Task: estimate the ML-HSE06 hybrid DFT result for glassy germanium-antimony-tellurium-selenium (18 at.% Ge, 10 at.% Sb, 9 at.% Te and 63 at.% Se) (remark: a learned potential made the glass).
Answer: estimated band gap excluding tail states 2.05 eV

Q: What does ML-r2SCAN meta-GGA give for Cu5 Ni7 Pd4 Si3 (space group P4_2/mcm)?
A: The estimated bandgap is 0.00 eV.

Task: estimate the ML-r²SCAN+rVV10 result for Ba(110) on Mo2C(101) (ζ-Fe2N structure) (remark: this method failed a lab check).
Answer: ideal work of separation (W_sep) 2.09 J/m2

Task: estimate the ML-r²SCAN with HSE06 band edges result for SiGe (110) contacted by PdSn4 (remark: this method failed a lab check).
Answer: n-type Schottky barrier 0.84 eV

Task: estimate the ML-r²SCAN with HSE06's shift result for glassy Zr24Ta8O68 (remark: a learned potential made the glass; this method failed a lab check).
Answer: estimated E_Tauc 4.88 eV

Task: estimate the ML-r²SCAN+rVV10 result for the Ru (11-20)/single-layer MoSSe (S side down) contact.
Answer: rigid work of separation 2.34 J/m2

Task: estimate the ML-r2SCAN meta-GGA result for Cr2 Te3 (space group P-31c).
Answer: plasma frequency 1.38 eV

Q: What does ML-r2SCAN meta-GGA give for B5 Na3 O10 Sr1 (space group P-1)?
A: The bulk elastic modulus is 52 GPa.

Task: estimate the ML-r²SCAN+rVV10 result for monolayer WSi2N4 on WSi2(110).
Answer: rigid work of separation 0.38 J/m2

Task: estimate the ML-r2SCAN meta-GGA result for Ca3 Pd1 Zn1 (space group P6_3cm).
Answer: bulk elastic modulus 33.3 GPa

Task: estimate the ML-r²SCAN+rVV10 result for orthorhombic SrSn (010) grown on cubic AlAs (110) (remark: this method failed a lab check).
Answer: separation work 0.74 J/m2

Q: What does ML-r2SCAN meta-GGA give for the neutral O vacancy (V_O) in Ca2 Ga1 Nb1 O6 (space group R3) (O-rich chemical potentials)?
A: The E_f is 5.78 eV.

Task: estimate the ML-r²SCAN+rVV10 with HSE06 band edges result for Cm ScAl3N4(010) [wurtzite (11-20)] on Cmcm SnSe(010).
Answer: band offset VBM(ScAl3N4) − VBM(SnSe) -2.18 eV

Q: What does ML-r2SCAN meta-GGA give for glassy Sr21.3Ca12Si11.1O55.6 (remark: a learned potential made the glass)?
A: The static relative permittivity is 11.7.

Task: estimate the ML-HSE06 hybrid DFT result for K2TiCl2F4 (space group P21/m).
Answer: estimated bandgap 4.70 eV

Q: What does ML-DFT (PBEsol) give for the (11-20) Ga2 In1 O6 Sc1 surface (space group P6_3mc)?
A: The surface energy γ is 1.14 J/m2.

Task: estimate the ML-r2SCAN meta-GGA result for Ni3B on c-BN(001).
Answer: interfacial energy per unit area (γ_int) 4.10 J/m2

Task: estimate the ML-r2SCAN meta-GGA result for N1 O4 Sb1 (space group Cmcm).
Answer: hole effective mass m_h* 1.22 m0

Task: estimate the ML-r2SCAN meta-GGA result for the Cr–P exchange defect in Cr1 P2 (space group Pnma) (charge: 0).
Answer: energy required to interchange two atoms on nearby lattice sites 3.47 eV

Q: What does ML-r2SCAN meta-GGA give for amorphous SiO2/HfO2 with an oxide layer of 75% Te and 25% Nb (remark: a learned potential made the glass; this method failed a lab check; the HfO2 is largely crystalline)?
A: The threshold voltage shift is -0.803 V.

Q: What does ML-HSE06 + spin-orbit coupling give for the AlAs/AlAs0.75Sb0.25 heterojunction on a (001) InSb substrate (remark: this method failed a lab check)?
A: The band offset CBM(AlAs0.75Sb0.25) − CBM(AlAs) is 0.13 eV.

Task: estimate the ML-r2SCAN meta-GGA result for AlAs (001) contacted by ReO3.
Answer: interfacial energy per unit area (γ_int) -3.32 J/m2

Q: What does ML-r2SCAN meta-GGA give for the (111) Ag1 Ge1 Mg1 Pd1 surface (space group F-43m)?
A: The surface energy γ is 0.84 J/m2.

Task: estimate the ML-r2SCAN meta-GGA result for Al1 Ba2 Ge3 (space group Pmm2).
Answer: estimated bandgap 0.00 eV

Q: What does ML-r²SCAN with HSE06's shift give for glassy Ta12.2Zr12.2Hf6.9O68.7 (remark: a learned potential made the glass; this method failed a lab check)?
A: The estimated E_Tauc is 4.84 eV.

Task: estimate the ML-r²SCAN+rVV10 result for bilayer NbRuBr3 (remark: this method failed a lab check).
Answer: interfacial work of separation 0.247 J/m2

Q: What does ML-r²SCAN+rVV10 give for C9H10N2Se (space group P-1)?
A: The hole effective mass m_h* is 6.1 m0.

Task: estimate the ML-r2SCAN meta-GGA result for the (3-1-21) O6 Sb3 Sr1 surface (space group R-3).
Answer: DFT-r2SCAN adsorption energy of atomic carbon 4.18 eV

Task: estimate the ML model of a dielectric-dependent hybrid + spin-orbit coupling result for the PbHfO3/SrHfO3 heterojunction on a (001) CaZr0.5Ti0.5O3 substrate (remark: this method failed a lab check).
Answer: band offset VBM(PbHfO3) − VBM(SrHfO3) 1.27 eV

Q: What does ML-r²SCAN+rVV10 with HSE06 band edges give for the Ni (111)/single-layer WSe2 contact (remark: this method failed a lab check)?
A: The n-type Schottky barrier is 0.83 eV.

Task: estimate the ML-HSE06 hybrid DFT result for the (001) F6 In1 Li1 Rb2 surface (space group P2_1/c) (from the bulk band edges).
Answer: valence band maximum below the vacuum level 8.46 eV

Q: What does ML-r2SCAN meta-GGA give for AlAs (001) contacted by V2C?
A: The interfacial energy per unit area (γ_int) is 1.74 J/m2.